Hf₃Mg₃O₆N₂ (space group R-3m); ML-HSE06 hybrid DFT; estimated energy band gap 3.91 eV
Cu₂Ac₂₁As₇S₂₂ (space group C2); ML-r2SCAN meta-GGA (remark: without LO-TO splitting); ω_max(Γ) 274 1/cm
silver aluminum selenide (space group I-42d), Ag vacancy migration, ion charge: 1, path: the easiest; ML-r2SCAN+rVV10 on a learned potential's paths; E_m 0.39 eV
CsFe₃Te₂O₆F₆ (space group P-3m1); ML-r2SCAN+U; effective mass of holes 2.78 m_0
junction between SrHfO₃ and Y₀.₅La₀.₅LuO₃, (001) orientation, at the in-plane lattice constant of SrZrO₃; an ML model of a dielectric-dependent hybrid + SOC (remark: this method failed a lab check); valence-band edge of SrHfO₃ above that of La₀.₅Y₀.₅LuO₃ -0.93 eV
Ta₂Se–InAlAs₂(110) interface; ML-r2SCAN meta-GGA; specific interfacial energy 0.31 J m⁻²
ZrPdZnAl intermetallic (space group F-43m); ML-r2SCAN meta-GGA; rigidity modulus 32.8 GPa
Cu₂SeO₃F₂ (space group Pnma); ML-r2SCAN meta-GGA; rigidity modulus 30.2 GPa
amorphous Hf₀.₇₇Ti₀.₁₃Sr₀.₁Ox; ML-r2SCAN+rVV10 (remark: a learned potential made the glass); energy of formation from the elements -3.67 eV/atom
RuAl(110) on LaPO4(001) (monazite structure); ML-r2SCAN+rVV10 with HSE06 band edges; electron Schottky barrier 3.17 eV
strontium iridium oxide (Sr₃IrO₆) (space group R-3); ML-GW (G₀W₀@r2SCAN); estimated energy band gap 2.18 eV
Ag₂C₃N₆H₆Cl₂ (space group P2₁/m); ML-HSE06 hybrid DFT; estimated energy band gap 4.40 eV
Sn₅AsSe₄ (space group I4/m); ML-HSE06 hybrid DFT; estimated energy band gap 0.00 eV
SrRh₂Cu₃ intermetallic (space group Cmcm); ML-r2SCAN meta-GGA; rigidity modulus 38.9 GPa
amorphous silicon magnesium titanium oxynitride (Si₀.₈₅Mg₀.₁₂Ti₀.₀₃O₁.₇₁₆N₀.₁₁); ML-r2SCAN meta-GGA (remark: a learned potential made the glass); form. energy -2.78 eV/atom
ZrC(100)/monolayer SnO; ML-r2SCAN+rVV10; unrelaxed work of adhesion 0.57 J m⁻²
amorphous ZrO₂ covered by crystalline Nb₃Ru; ML-r2SCAN meta-GGA (remark: a learned potential made the glass; this method failed a lab check); effective work function (EWF) 3.80 eV
strontium magnesium gallium nitride (SrMg₂Ga₂N₄) (space group Cm); ML-r2SCANh (remark: without LO-TO splitting); ω_max(Γ) 727 1/cm
Ga2GeTe (space group I-42d), neutral Te vacancy, Te-rich; ML-r2SCAN+rVV10; formation energy E_f 3.40 eV
Fr₂Rb₄Si₂SnAs₆ (space group I4/mmm); ML-HSE06 hybrid DFT; ion-clamped dielectric constant 5.55
HfThBi₂ intermetallic (space group I4₁/amd); ML-r2SCAN+rVV10; E_form -0.40 eV/atom
4H-SiC covered by amorphous Sc₀.₆Ge₀.₄O₁.₇; ML-r2SCAN with hybrid band edges (remark: a learned potential made the glass; this method failed a lab check); electron injection barrier 0.58 eV
calcium iron carbide (CaFe₃C) (space group Pm-3m); ML-r2SCAN meta-GGA; K_0 110 GPa
amorphous Hf₀.₃₂Al₀.₂₉Te₀.₂₆Ge₀.₁₃O₁.₈₆; ML-r2SCAN+rVV10 (remark: a learned potential made the glass); Young's modulus (Y) 95 GPa